Surrogate-model predictions for real and hypothetical materials

ML-DFT-r2SCAN predicts that the a-SiO2/a-HfO2 interface with Ca–Ga oxide interlayer (cation ratio 50:50) (remark: a learned potential made the glass; this method failed a lab check; the HfO2 is largely crystalline) has a threshold shift of -0.456 V.
ML-DFT-r2SCAN gives the (001) surface of intermetallic Ni6RhGa (space group C2/m) a work function of 4.62 eV.
ML-r2SCAN+rVV10 gives monolayer SnS on Cu(100) a unrelaxed work of separation of 1.10 J/m².
ML-DFT-r2SCAN gives the Si(001)–YIn3 interface, with segregated Te an interface energy of 0.60 J/m².
ML-r2SCAN+rVV10 predicts that the (001) surface of magnesium manganese telluride Mg3MnTe4 (space group I-42m) (from the bulk band edges) has an ionization energy of 7.00 eV.
ML-DFT-r2SCAN predicts that MgNiRh4Al2 (space group P4/mmm) has an estimated band gap of 0.00 eV.
ML-DFT-r2SCAN predicts that the (100) surface of intermetallic Sc5MgPd6 (space group Immm) has a surface energy of 1.29 J/m2.
ML-DFT-HSE06 predicts that GaTaO4 (gallium tantalate) (space group Cmcm) has an estimated band gap of 5.11 eV.
ML-DFT-r2SCAN predicts that an AuPt electrode on a-ZrO2, with 7 O/nm² at the interface (remark: a learned potential made the glass; this method failed a lab check) has an effective work function of 6.23 eV.
ML-DFT-HSE06 gives F on S's site in SiAg12Ge2S12 (space group P-6c2) (remark: further charges may be stable) a transition level above valence band (+1/0) of 1.54 eV.
ML-r2SCAN+D3 gives a-Ge40Sb8As8Se36S8 (remark: a learned potential made the glass) an estimated gap without tail states of 1.35 eV.
ML-r2SCAN+rVV10 gives the (11-22) surface of magnesium vanadium selenide MgV2Se3 (space group P6_3/mmc) an ionization energy of 4.46 eV.
ML-DFT-r2SCAN gives the (001) surface of Y2Ga3Al3B8O24 (space group P1) a surface energy of 1.14 J/m2.
ML-r2SCAN+rVV10 gives the iridium tin antimonide Ir2SnSb (space group P-6m2) an energy of formation of -0.27 eV/atom.
ML-r2SCAN+rVV10 with HSE06 band edges predicts that the Sc2C(0001)/SiO2(101) [I-42d] interface (remark: this method failed a lab check) has an electron barrier of 2.11 eV.
ML-r2SCAN+rVV10 with HSE06 band edges predicts that I4/mmm K2HgO2(001) on R-3c Ga2O3(0001) has a valence offset (film less substrate) of 0.35 eV.
ML-DFT-r2SCAN predicts that Sr3As2WO9 (space group P4/mmm) has a bulk modulus of 102 GPa.
ML-DFT-r2SCAN predicts that the copper platinum telluride CuPtTe (space group C2/m) has an estimated band gap of 0.00 eV.
ML-r2SCAN+rVV10 predicts that MgGe8S16 (space group P-3m1) has a bulk modulus of 34.6 GPa.
ML-r2SCAN+rVV10 predicts that a-As45Ge13Te42 (remark: a learned potential made the glass) has a density of 5.20 g/cm³.
ML-r2SCAN+rVV10 predicts that the (101) surface of HgBe7Te4Se4 (space group P-42m) has a surface energy of 0.58 J/m2.
ML-RPBE predicts that the (0001) surface of NaTa9C6S6 (space group P-31m) has an adsorption energy of H by RPBE of 0.56 eV.
ML-DFT-r2SCAN predicts that Bi2Zr4O11 (space group C2/c) has a static permittivity of 39.3.
ML-r2SCAN+rVV10 predicts that Ar(110) grown on PbTe(111) (remark: this method failed a lab check) has a work of separation of 0.12 J/m².